Machine-learning estimates, not calculations

crystal & space group & system & theory & result \\
\hline
cuprite (Cu2O) & - & first-neighbour pair formed by Fe at a site normally held by Cu and substitutional Al on the Cu site & ML-estimated HSE06 & binding energy (positive if they attract) (Al_Cu(+1) + Fe_Cu(+1) → Al_Cu–Fe_Cu(+2)) -0.15 eV \\
rutile TiO2 & - & Ta on Ti's site next to Y on Ti's site & ML-predicted HSE06 & binding energy with pair and constituents neutral 2.85 eV \\
wurtzite AlN & - & 1NN complex of Y at a site normally held by Al with the W_Al substitutional defect & ML-estimated HSE06 & binding energy associated with W_Al(+3) + Y_Al(0) → W_Al–Y_Al(+3) 0.06 eV \\
bixbyite In2O3 & - & tungsten at an indium site beside a titanium atom occupying an indium site & ML-HSE06 & binding energy associated with Ti_In(+1) + W_In(+3) → Ti_In–W_In(+4) -0.75 eV \\
wurtzite GaN & - & interstitial H atom next to Cu at an interstitial site & ML-HSE06 & binding energy (positive if they attract) (Cu_i(+1) + H_i(+1) → Cu_i–H_i(+2)) -0.1 eV \\
4H-SiC & P63mc & W occupying one Si site and interstitial F on neighbouring sites & estimated HSE06 & complex binding energy, W_Si(0) + F_i(-1) → W_Si–F_i(-1) 0.65 eV \\
hexagonal GeO2 & - & O occupying one Ge site in the first coordination shell of Ag on the Ge sublattice & estimated HSE06 & binding energy (Fermi level at mid-gap) 1.83 eV \\
BN & F-43m & complex of the B vacancy and Mo on the B sublattice at nearest-neighbour separation & ML-estimated HSE06 & binding energy in the neutral charge state 5.63 eV \\
tetragonal SrTiO3 & I4/mcm & nearest-neighbour pair of C occupying one Sr site and the Mo_Sr substitutional defect & surrogate HSE06 & energy gain upon C_Sr(-2) + Mo_Sr(0) → C_Sr–Mo_Sr(-2) 0.89 eV \\
zinc-blende CdTe & F-43m & silicon in place of one cadmium atom next to zinc in place of one cadmium atom & surrogate HSE06 & binding energy with pair and constituents neutral 0.12 eV \\
monoclinic HfO2 & - & nearest-neighbour configuration of the N_i defect and one Al atom in place of a host Hf atom & estimated HSE06 & binding energy (positive if they attract) (between neutral defects) 3.05 eV \\
HfSiO4 & I41/amd & F_O-Zn_Si pair & surrogate HSE06 & binding energy of the pair in charge state 0 1.42 eV \\